Au2LaPd3 in P6/mmm, (10-10) facet by ML-r2SCAN -> E_vac − EF 3.16 eV
Bi2Hf3Sr5 in P-42_1m by ML-r2SCAN -> ωp 1.50 eV